ML estimates (not calculations)

When Y_Mg in Li2MgTiO4 (I-4m2) (at the allowed chemical potentials that minimize its formation energy) is calculated with ML-r2SCAN with HSE06 band edges (remark: further charges may be stable), the formation energy with Fermi level in mid gap is -0.7 eV.

When a (100)-oriented surface of Zn2SnGeP4 (I-4) (from the bulk band edges) is calculated with ML-r2SCAN, the ionization energy is 5.4 eV.

When a-S50Ga32Se18 is calculated with an ML model of a learned potential, the density is 3.4 g/cm³.

When Y2Te3 (C2/m) is calculated with ML-r2SCAN, the static permittivity is 18.

When a-In2O3-Ga2O3-ZnO (37.4 mol% ZnO and 25.2 mol% Ga2O3, balance In2O3) is calculated with ML-r2SCAN+rVV10 (remark: a learned potential made the glass), the Young's modulus is 106 GPa.

We ran ML-r2SCAN and HSE06 on Ba3V4O13 (C2/c) and found that its electronic permittivity is 3.2.

We ran ML-r2SCANh on Al4Ti3O12 (P31c) and found that its energy of formation is -3.3 eV/atom.

We ran ML-r2SCAN+rVV10 on AsNb2O8 (C2/m) and found that its estimated band gap is 1.7 eV.

When a-SiO2-Bi2O3-BaO-ZrO2 (molar ratio 64.8:9.9:17.6:7.7) is calculated with ML-r2SCAN+rVV10 (remark: a learned potential made the glass), the Young's modulus is 57 GPa.

When K2LiVO4 (Cmc21) is calculated with ML-HSEsol, the energy of formation is -2.4 eV/atom.

We ran ML-r2SCAN+rVV10 on a two-layer ScHCl slab (remark: this method failed a lab check) and found that its work of separation is 0.23 J/m².

We ran ML-r2SCAN on La as a dilute alloying solute in bcc Cu and found that its heat of solution from its element is 2.3 eV.

We ran ML-r2SCAN+rVV10 on a-Al2O3-TiO2-Y2O3 (molar ratio 35.1:50.7:14.2) (remark: a learned potential made the glass) and found that its formation energy is -3.4 eV/atom.

When C4H2CoN2O5S (P21) is calculated with ML-HSE06, the estimated band gap is 3.6 eV.

We ran ML-r2SCAN on one barium and one silicon atom with their lattice sites swapped in BaSiO3 (P-1) (charge: 0) and found that its energy to exchange two nearby atoms is 6.0 eV.

When ZnPdScSe4 (Imma) is calculated with ML-r2SCAN, the plasma frequency is 2.2 eV.

We ran an ML model of a dielectric-dependent hybrid + spin-orbit coupling on the β-(AlxGa1−x)2O3 (x = 0.625)/β-Al1.25In0.5Ga0.25O3 heterojunction, coherently strained to (010)-oriented β-Al0.25Ga1.75O3 (remark: this method failed a lab check) and found that its electron barrier from the first layer into the second is -1.0 eV.

We ran ML-r2SCAN+rVV10 on bilayer NiPS3 (remark: this method failed a lab check) and found that its work of separation is 0.28 J/m².

When Ba3Ni20In6 (P1) is calculated with ML-r2SCAN, the energy of formation is -0.1 eV/atom.

When AlN (11-20) on a Sm2O2S (0001) substrate, coincidence cell 2 is calculated with ML-r2SCAN+rVV10 (remark: this method failed a lab check), the work of separation is 2.2 J/m².

When BeCo on a 6H-SiC (0001) substrate is calculated with ML-r2SCAN, the interface energy is 1.1 J/m².

We ran ML-DD-RSH-CAM on Y_i in Y3AlO6 (Cmc21) (remark: further charges may be stable) and found that its transition level above valence band (0/-1) is 6.8 eV.

We ran ML-r2SCAN+rVV10 on Cs2Fe2As2O (C2/m) (calculated at 300 K) and found that its isotopically pure lattice thermal conductivity is 2.7 W/(m K).

We ran ML-r2SCAN+U on MgV2(PO4)2 (P3m1) (remark: without LO-TO splitting) and found that its top optical phonon is 1146 cm-1.